These calculated values have been blurred a little, so none is exact.

The approximate r²SCAN+rVV10 with HSE06 band edges functional places the valence band step from CaFI to CdBr₂ for monolayer CaFI stacked on monolayer CdBr₂ (remark: this method failed a lab check: barrier for holes) at about -1.25 eV.
The value we adopt for the approximate r²SCAN+rVV10 with HSE06 band edges valence band step from In₂Se₃-tet to ZrNI of monolayer In2Se3-tet stacked on monolayer ZrNI (remark: this method failed a lab check: barrier for holes) is about 0.4 eV.
The predicted valence band step from Mo₀.₂₅W₀.₇₅Te₂ to HfSe₂ for monolayer W₀.₇₅Mo₀.₂₅Te₂ stacked on monolayer HfSe₂ (remark: unreliable, as it has next to no gap; this method failed a lab check: barrier for holes), using approximate r²SCAN+rVV10 with HSE06 band edges, is about -1.0 eV.
For the valence band step from Mo₀.₇₅W₀.₂₅Te₂ to MoS₂ of monolayer W₀.₂₅Mo₀.₇₅Te₂ stacked on monolayer MoS₂ (remark: this method failed a lab check: barrier for holes), approximate r²SCAN+rVV10 with HSE06 band edges yields -1.2 eV.
In approximate r²SCAN+rVV10 with HSE06 band edges, the valence band step from LaOBr to PtSTe associated with monolayer LaOBr stacked on monolayer PtSTe (remark: this method failed a lab check: barrier for holes) is about 2.80 eV.
Note that the approximate r²SCAN+rVV10 with HSE06 band edges valence band step from BN to ZrSSe for monolayer BN stacked on monolayer ZrSSe (remark: this method failed a lab check: barrier for holes) is about 0.23 eV.
This section concerns monolayer In2Se3-oct stacked on monolayer SbI₃ (remark: this method failed a lab check: barrier for holes), whose valence band step from In₂Se₃-oct to SbI₃ in approximate r²SCAN+rVV10 with HSE06 band edges is about 0.77 eV.
For a system consisting of monolayer WSSe stacked on monolayer MoO₃ (remark: unreliable, as it has next to no gap; this method failed a lab check: barrier for holes), the approximate r²SCAN+rVV10 with HSE06 band edges valence band step from WSSe to MoO₃ is about -3.0 eV.
The short answer is that the approximate r²SCAN+rVV10 with HSE06 band edges valence band step from WSe₂ to MoSeS for WSe2 on MoSeS (remark: this method failed a lab check: barrier for holes) is -1.37 eV.
With approximate r²SCAN+rVV10 with HSE06 band edges, the valence band step from WSe₂ to antimonene for monolayer WSe₂ stacked on monolayer antimonene (remark: this method failed a lab check: barrier for holes) is 0.3 eV.
For monolayer GeI₂ stacked on monolayer GaS (remark: this method failed a lab check: barrier for holes), the valence band step from GeI₂ to GaS at the approximate r²SCAN+rVV10 with HSE06 band edges level of theory is about -0.78 eV.
Next is monolayer PtTeSe stacked on monolayer GaS (remark: this method failed a lab check: barrier for holes), where approximate r²SCAN+rVV10 with HSE06 band edges puts the valence band step from PtTeSe to GaS at -1.34 eV.
Evaluating the valence band step from MgI₂ to TiNBr for monolayer MgI₂ stacked on monolayer TiNBr (remark: this method failed a lab check: barrier for holes) with approximate r²SCAN+rVV10 with HSE06 band edges gives about -0.60 eV.
Next is monolayer LaOCl stacked on monolayer WS₂ (remark: this method failed a lab check: barrier for holes), where approximate r²SCAN+rVV10 with HSE06 band edges puts the valence band step from LaOCl to WS₂ at about 2.24 eV.
We report the approximate r²SCAN+rVV10 with HSE06 band edges valence band step from BiTeBr to phosphorene for monolayer BiTeBr stacked on monolayer phosphorene (remark: unreliable, as it has next to no gap; this method failed a lab check: barrier for holes) as about 1.6 eV.
The table lists the approximate r²SCAN+rVV10 with HSE06 band edges valence band step from LaOCl to BiOBr for monolayer LaOCl stacked on monolayer BiOBr (remark: this method failed a lab check: barrier for holes) as about -0.1 eV.
For monolayer ZrSe₂ stacked on monolayer HfNBr (remark: this method failed a lab check: barrier for holes), the valence band step from ZrSe₂ to HfNBr expected from approximate r²SCAN+rVV10 with HSE06 band edges is about -0.90 eV.
Modelling monolayer PtSTe stacked on monolayer W₀.₂₅Mo₀.₇₅S₂ (remark: this method failed a lab check: barrier for holes) with approximate r²SCAN+rVV10 with HSE06 band edges, one finds that the valence band step from PtSTe to Mo₀.₇₅W₀.₂₅S₂ is about -0.65 eV.
